Task: estimate the ML-HSE06 result for As_O in tetragonal ULi4O5 [I4/m] (remark: further charges may be stable).
Answer: transition level above valence band (0/-1) 2.58 eV

Task: estimate the ML-HSE06 result for N_Te in rhombohedral CdMgTeSe [R3m] (remark: further charges may be stable).
Answer: transition level above valence band (0/-1) 0.09 eV

Task: estimate the ML-DD-RSH-CAM result for As_Se in orthorhombic AlGaSr2Se5 [Cmc21] (remark: further charges may be stable).
Answer: transition level above valence band (0/-1) 1.38 eV

Q: What does ML-DD-RSH-CAM give for Cr_Ga in tetragonal GaAgSiS4 [I-4] (remark: further charges may be stable)?
A: The transition level above valence band (0/-1) is 1.88 eV.

Q: What does ML-HSE06 give for holmium on the copper site in potassium copper niobium selenide KCu2NbSe4 [Ama2] (remark: further charges may be stable; 4f levels left out)?
A: The transition level above valence band (0/-1) is 2.04 eV.

Q: What does ML-r2SCAN with HSE06 band edges give for Va_O in trigonal strontium metaantimonate [P-31m] (remark: further charges may be stable)?
A: The transition level above valence band (0/-1) is 4.54 eV.

Q: What does ML-r2SCAN with HSE06 band edges give for K_Ba in trigonal Zn2SrBaO2Se2 [P3m1] (remark: further charges may be stable)?
A: The transition level above valence band (0/-1) is 0.43 eV.

Q: What does ML-HSE06 give for N_Se in tetragonal Ga2TeSe2 [I41md] (remark: further charges may be stable)?
A: The transition level above valence band (0/-1) is 0.63 eV.

Task: estimate the ML-r2SCAN+rVV10 with HSE06 band edges result for Cu_Hg in orthorhombic ordered Hg0.5Cd0.5Te [Pmn21] (remark: further charges may be stable).
Answer: transition level above valence band (0/-1) 0.05 eV

Task: estimate the ML-HSE06 result for Co_Zr in orthorhombic zirconium tungsten phosphate (remark: further charges may be stable).
Answer: transition level above valence band (0/-1) 0.90 eV

Q: What does ML-DD-RSH-CAM give for Sc_Ba in orthorhombic ordered Ba0.25Sr0.75O [Cmmm] (remark: further charges may be stable)?
A: The transition level above valence band (0/-1) is 5.74 eV.

Task: estimate the ML-DD-RSH-CAM result for Va_Hf in monoclinic SnHfS4 [P21/c] (remark: further charges may be stable).
Answer: transition level above valence band (0/-1) 1.15 eV

Task: estimate the ML-HSE06 result for Se_Cl in tetragonal gold(I) chloride [I41/amd] (remark: further charges may be stable).
Answer: transition level above valence band (0/-1) 1.06 eV

Task: estimate the ML-DD-RSH-CAM result for Li on Ca's site in Ca48AsPb16N7F8 [Fm-3m] (remark: further charges may be stable).
Answer: transition level above valence band (0/-1) 0.02 eV

Q: What does ML-HSE06 give for O on F's site in Sr2ThF8 [I4/mmm] (remark: further charges may be stable)?
A: The transition level above valence band (0/-1) is 4.08 eV.

Task: estimate the ML-HSE06 result for zinc replacing boron in B1 In1 O3 [No. 167] (remark: further charges may be stable).
Answer: transition level above valence band (0/-1) 1.17 eV

Q: What does ML-HSE06 give for Va_Ni in orthorhombic Ni4Ta3MgHfO11 [Pmna] (remark: further charges may be stable)?
A: The transition level above valence band (0/-1) is 0.38 eV.

Task: estimate the ML-r2SCAN with HSE06 band edges result for K_O in monoclinic Pu2LiK3O6 [C2/m] (remark: further charges may be stable).
Answer: transition level above valence band (0/-1) 2.74 eV

Task: estimate the ML-HSE06 result for S vacancy in SnTeS [P21/c] (remark: further charges may be stable).
Answer: transition level above valence band (0/-1) 1.41 eV

Q: What does ML-r2SCAN with HSE06 band edges give for N_Te in trigonal bismuth telluride [P-3c1] (remark: further charges may be stable)?
A: The transition level above valence band (0/-1) is 0.01 eV.

Q: What does ML-r2SCAN with HSE06 band edges give for Si_As in monoclinic Sn2Zn2AsP3 [C2] (remark: further charges may be stable)?
A: The transition level above valence band (0/-1) is 0.16 eV.

Q: What does ML-r2SCAN with HSE06 band edges give for Li on Mn's site in C28H46Mn [P-1] (remark: further charges may be stable)?
A: The transition level above valence band (0/-1) is 2.06 eV.

Task: estimate the ML-r2SCAN with HSE06 band edges result for Va_Mg in monoclinic Mg5P8 [C2/m] (remark: further charges may be stable).
Answer: transition level above valence band (0/-1) 0.25 eV

Q: What does ML-HSE06 give for Bi-site vanadium in monoclinic Bi5In6Y3Sr6Se15S8 [P21] (remark: further charges may be stable)?
A: The transition level above valence band (0/-1) is 0.76 eV.

Task: estimate the ML-HSE06 result for V on Zr's site in ZrOS [P213] (remark: further charges may be stable).
Answer: transition level above valence band (0/-1) 1.05 eV

Task: estimate the ML-r2SCAN with HSE06 band edges result for Br_S in tetragonal copper aluminum disulfide [I-42d] (remark: further charges may be stable).
Answer: transition level above valence band (0/-1) 2.63 eV

Task: estimate the ML-HSE06 result for Al_Ti in triclinic SnTiCa2Si2O10 [P-1] (remark: further charges may be stable).
Answer: transition level above valence band (0/-1) 1.29 eV

Q: What does ML-r2SCAN+rVV10 with HSE06 band edges give for Ga_Ge in monoclinic CdAg2GeTe3Se [Cm] (remark: further charges may be stable)?
A: The transition level above valence band (0/-1) is 0.02 eV.

Task: estimate the ML-HSE06 result for N_Se in orthorhombic CrAsSe [Pca21] (remark: further charges may be stable).
Answer: transition level above valence band (0/-1) 0.16 eV

Q: What does ML-HSE06 give for Al_Ge in tetragonal cadmium germanium arsenide [I-42d] (remark: further charges may be stable)?
A: The transition level above valence band (0/-1) is 0.02 eV.

Q: What does ML-HSE06 give for N_Se in orthorhombic In2BaSe4 [Fddd] (remark: further charges may be stable)?
A: The transition level above valence band (0/-1) is 0.93 eV.